Surrogate-model predictions for known or invented materials (not calculations).

crystal	symmetry	system	theory	remark	result
Y2SZn3	Cm, monoclinic	-	ML-r²SCAN	-	formation energy -0.93 eV per atom
V3W3B4	Amm2	(011) surface	ML-RPBE	-	adsorption energy of CO by RPBE -2.01 eV
strontium hafnium oxide Sr6HfO8	Fm-3m, cubic	-	ML-r²SCAN	-	formation energy -3.18 eV per atom
lutetium scandium gallium oxide Lu2ScGaO6	P21/c, monoclinic	chlorine incorporated on the oxygen sublattice (ClO), under the most favorable growth conditions for the defect	ML-r²SCAN with HSE06 band edges	further charges may be stable	formation energy with Fermi level in mid gap 2.55 eV
cesium potassium copper antimonide Cs4KCuSb2	R-3m, rhombohedral	-	ML-r²SCAN+rVV10	-	electron effective mass 0.276 electron masses
LaLuO3(100) covered by VN(100)	-	-	ML-r²SCAN+rVV10 with HSE06 band edges	this method failed a lab check	electron barrier 2.99 eV
iron indium gallium oxide FeIn2GaO6	P21, monoclinic	-	ML-HSE	-	estimated band gap 3.33 eV
Ti/AlGaAs2(110) Schottky contact	-	-	ML-r²SCAN	-	interface energy -0.68 J/m²
calcium tin oxide Ca3SnO	Pm-3m, cubic	europium incorporated on the calcium sublattice (EuCa)	ML-HSE	further charges may be stable	transition level above valence band (+1/0) 0.02 eV
cobalt platinum telluride CoPtTe4	P2/m, monoclinic	neutral vacant platinum site (VPt), Pt-rich chemical potentials	ML-r²SCAN	-	formation energy 2.31 eV
K2PbCl6	Fm-3m	-	ML-HSE	-	estimated band gap 2.28 eV
tantalum ruthenium arsenide TaRuAs	F-43m, cubic	selenium incorporated on the arsenic sublattice (SeAs), under the most favorable growth conditions for the defect	ML-r²SCAN with HSE06 band edges	further charges may be stable	formation energy with Fermi level in mid gap 1.18 eV